Machine-learning estimates, not calculations

formula & symmetry & case & functional & result \\
\hline
sinoite (Si2N2O) & - & complex formed by silicon-site tin and a silicon interstitial & estimated HSE & binding energy (positive if they attract) (Sn_Si(-2) + Si_i(-2) → Sn_Si–Si_i(-4)) -0.95 eV \\
4H-SiC & P63mc & Mg on Si's site next to interstitial Fe & estimated HSE & binding energy (positive if they attract) (Fermi level at mid-gap) 1.67 eV \\
bixbyite In2O3 & Ia-3, #206 & complex formed by indium-site carbon and oxygen-site nitrogen & surrogate HSE & binding energy (positive if they attract) (C_In(+1) + N_O(-1) → C_In–N_O(0)) 1.52 eV \\
α-quartz SiO2 & P3221, #154 & complex formed by silicon-site iron and silicon-site gallium & estimated HSE & binding energy (positive if they attract) (Fe_Si(-1) + Ga_Si(-1) → Fe_Si–Ga_Si(-2)) -1.11 eV \\
ferroelectric orthorhombic HfO2 & - & complex formed by oxygen-site nitrogen and a hafnium interstitial & ML-HSE & binding energy (positive if they attract) (Fermi level at the conduction band's bottom) -0.07 eV \\
molybdenite (MoS2) & P63/mmc, #194 & complex formed by sulfur-site arsenic and molybdenum-site zirconium & ML-HSE & binding energy (positive if they attract) (As_S(0) + Zr_Mo(-2) → As_S–Zr_Mo(-2)) -0.09 eV \\
wurtzite ZnO & P63mc & Sr on Zn's site next to Sr on Zn's site & surrogate HSE & binding energy (positive if they attract) (Fermi level at the conduction band's bottom) -0.1 eV \\
wurtzite GaN & - & complex formed by gallium-site indium and gallium-site yttrium & ML-estimated HSE & binding energy (positive if they attract) (In_Ga(0) + Y_Ga(0) → In_Ga–Y_Ga(0)) -0.05 eV \\
diamond cubic Si & Fd-3m, #227 & complex formed by a lithium interstitial and a vanadium interstitial & estimated HSE & binding energy (positive if they attract) (Fermi level at mid-gap) -0.01 eV \\
beta-Ga2O3 & - & complex formed by gallium-site indium and a copper interstitial & ML-estimated HSE & binding energy (positive if they attract) (In_Ga(0) + Cu_i(+2) → In_Ga–Cu_i(+2)) -0.03 eV \\
diamond-cubic Ge & - & complex formed by gallium on a lattice site and antimony on a lattice site & ML-HSE & binding energy (positive if they attract) (between neutral defects) 1.19 eV \\
ordered Hf0.5Zr0.5O2 & Pc, #7 & complex formed by zirconium-site calcium and oxygen-site gallium, ordered alloy & surrogate HSE & binding energy (positive if they attract) (Ca_Zr(-2) + Ga_O(0) → Ca_Zr–Ga_O(-2)) 0.41 eV \\